bilayer Ta2S6I was studied in ML-r2SCAN+rVV10 (remark: this method failed a lab check), where its work of separation equals 0.280 J/m².
Within ML-r2SCAN+rVV10, bilayer RuOCl2 (remark: this method failed a lab check) is found to have a work of separation of 0.270 J/m².
Within ML-r2SCAN+rVV10, bilayer ZrI2 (remark: this method failed a lab check) is found to have a work of separation of 0.250 J/m².
Within ML-r2SCAN+rVV10, bilayer NbFeS4 (remark: this method failed a lab check) is found to have a work of separation of 0.353 J/m².
bilayer HfTeS was studied in ML-r2SCAN+rVV10 (remark: this method failed a lab check), where its work of separation equals 0.278 J/m².
bilayer NiS2 was studied in ML-r2SCAN+rVV10 (remark: this method failed a lab check), where its work of separation equals 0.448 J/m².
bilayer Ta2PdTe6 was studied in ML-r2SCAN+rVV10 (remark: this method failed a lab check), where its work of separation equals 0.352 J/m².
bilayer MgCl2 (group 164) was studied in ML-r2SCAN+rVV10 (remark: this method failed a lab check), where its work of separation equals 0.168 J/m².